Surrogate-model predictions

| formula | symmetry | system | functional | remark | E<sub>c</sub> − ε(-2/-4) [eV] |
|---|---|---|---|---|---|
| HfO<sub>2</sub> | Pca2<sub>1</sub> | defect pair of a tungsten atom occupying a hafnium lattice site and a tungsten atom occupying a hafnium lattice site | ML-estimated HSE | shallow levels aren't counted | 0.9 |